# A fitted model's guesses (not simulated directly)

According to ML-r²SCAN, B4 Fe1 Si1 (Cmmm) has a lead of parallel spins over the best other order of -13 meV per magnetic atom.